All results below come from a machine-learned surrogate that estimates what the named method would give; none is a calculation or measurement. Some random noise has been added.

If you need the interface segregation energy for Sr on Ge(111) with the arsenic-on-Ge substitution at the interface (remark: an idealized interface), surrogate r²SCAN gives -1.25 eV.
Checked the surrogate r²SCAN segregation energy per dopant atom for Ni$_{3}$Sb on Si(111) with one zinc atom in an interstitial position at the interface (remark: an idealized interface) and got about -2.25 eV.
Result for the Ti$_{5}$Sn$_{3}$/Si(111) interface with sodium at an interstitial site (remark: an idealized interface), surrogate r²SCAN level, segregation energy (dopant energy at the best interface site minus that inside the semiconductor): about -1.0 eV.
For a substitutional carbon atom at the Ge(001) face beneath a layer of MnSi (FeSi type) (remark: an idealized interface), surrogate r²SCAN gives the interface segregation energy (lowest-energy interface site minus semiconductor bulk site) as -1.25 eV.
Surrogate r²SCAN puts the interfacial dopant segregation energy for a single bismuth atom replacing Si placed at the Ir (fcc)-on-Si(110) interface (remark: an idealized interface) at -1.1 eV.
We report the surrogate r²SCAN segregation energy (final minus initial energy as the dopant leaves the semiconductor interior for the best interface site) for a single carbon atom replacing Si at the Si(110) face beneath a layer of LaGe (remark: an idealized interface) as -1.3 eV.
The surrogate r²SCAN data give the interfacial segregation energy (energy at the preferred interface site, taking the semiconductor interior as zero) for a single tantalum interstitial in the interfacial region of LaSi$_{2}$/SiGe(001) (remark: an idealized interface) as -2.08 eV.
The surrogate r²SCAN prediction for the solute segregation energy (energy with the dopant at its preferred interface site less that with it in the semiconductor) of tellurium occupying one Si site at the interface that Si(001) forms with BeAu (relaxed from COD 1510595) (remark: an idealized interface) is -2.0 eV.
System: an interface between NiGe and Si(001) containing an interstitial iron atom (remark: an idealized interface); functional: surrogate r²SCAN; interface segregation energy (referenced to the dopant inside the semiconductor, negative if the best interface site attracts it): about -2.65 eV.
Using surrogate r²SCAN, we find that the interfacial dopant segregation energy for substitutional arsenic in the interfacial region of Nb (bcc)/SiGe(110) (remark: an idealized interface) is about -1.4 eV.
We consider an interstitial iron atom at the interface between ScSi and Si(111) (remark: an idealized interface), for which the surrogate r²SCAN segregation energy (best interface site versus semiconductor bulk, negative values favour pile-up) is -2.06 eV.
